Crystal, Symmetry, Case, Method, Remark, Result
barium iridium oxide Ba3IrO7, "P4/mbm, tetragonal", -, ML-HSE06, -, predicted E_g 0.38 eV
LaCoSO6, P312, -, ML-r²SCAN+U, -, ε(0) 14.4
lutetium carbide Lu4C3, "I-43d, cubic", -, ML-HSE06, -, predicted E_g 1.14 eV
TaC(001)/Pd(111) interface, -, -, ML-r²SCAN+rVV10, this method failed a lab check, interfacial work of separation 3.34 J m-2
LaVO4 (lanthanum vanadate), "I4_1/a, tetragonal", "La vacancy hopping, ion charge: 3, path: the easiest", ML-HSE06 on a learned potential's paths, -, migration barrier E_m 2.45 eV
CaLaCuGaO5, "Cm, monoclinic", -, ML-r2SCAN, -, m_e* 1.19 mₑ
InSb (indium antimonide), "P6_3mc, hexagonal", vanadium atom occupying an In lattice site, "an ML model of the study of a defect (r²SCAN+rVV10, against HSE06's band edges)", further charges may be stable, "formation energy of the defect with the Fermi level at mid-gap, under growth conditions that favour it 1.27 eV"
monolayer BiOI on Tl(0001), -, -, ML-r²SCAN+rVV10, -, work of separation without relaxation 0.36 J m-2
"a-Si-Ca-Mg-O-N (cation ratio Si:Ca:Mg = 69:16:15, N/(N+O) = 0.07)", -, -, ML-r²SCAN with HSE06's shift, a learned potential made the glass; this method failed a lab check, predicted band gap energy by the Tauc method 6.19 eV
Ba3InTe4F, "Cm, monoclinic", "Cr atom occupying an In lattice site, under the most favorable growth conditions for the defect", ML-r²SCAN+rVV10 with HSE06 band edges, further charges may be stable, energy of defect formation with the Fermi level at the gap centre 0.92 eV
amorphous Ge58Ga42 oxide, -, -, ML-r2SCAN, a learned potential made the glass, static relative permittivity 8.5
P41212 Ti5Si4(100) on R-3m HgIn(01-12), -, -, ML-r²SCAN+rVV10, this method failed a lab check, interfacial work of separation 2.29 J m-2